Machine-learning estimates (not first-principles results):

melt-quenched amorphous Zr0.84Nb0.16O2.08 was studied in ML-r2SCAN+rVV10 (remark: a learned potential made the glass), where its formation energy equals -3.52 eV/atom.
the Ca-Pt-W compound CaPt3W (P4mm, No. 99) was studied in ML-r2SCAN meta-GGA, where its formation energy equals -0.59 eV per atom.
amorphous S66Mg34 oxynitride with 34% N was studied in an ML model of a learned potential, where its density equals 3.16 g/cm³.
Within ML-r2SCAN meta-GGA, the (301) facet of HfMo2B2 (hafnium molybdenum boride) (P4/mbm, No. 127) is found to have a surface energy of 3.34 J/m².
Within ML-r2SCAN+rVV10, amorphous Zn69Ge15Zr11Sn5 oxide (remark: a learned potential made the glass) is found to have a density of 5.45 g/cm³.
TiPt2O6 (titanium platinum oxide) (Cm, No. 8) was studied in ML-r2SCAN+rVV10, where its static dielectric constant equals 18.7.
Within ML-r2SCAN meta-GGA, UPAs (P4/nmm, No. 129) is found to have a formation energy of -0.95 eV per atom.
A dilute solid solution of palladium in W was studied in ML-r2SCAN meta-GGA, where its heat of solution from its element equals 1.48 eV.
Within ML-r2SCAN+rVV10 with HSE06 band edges, the zircon-type CaCrO4(100)/SiC(110) (F-43m) interface is found to have a valence offset (film less substrate) of -2.34 eV.
Within ML-r2SCAN+rVV10, amorphous Ge23Te34Se23S20 (remark: a learned potential made the glass) is found to have a density of 4.40 g/cm³.
The (120) surface of V2InPd5Au5 (I4/m) was studied in ML-r2SCAN meta-GGA, where its surface energy equals 1.37 J/m².
Within ML-r2SCAN meta-GGA, IrTe2 deposited on CdSe(000-1) is found to have an interface energy of 0.59 J/m².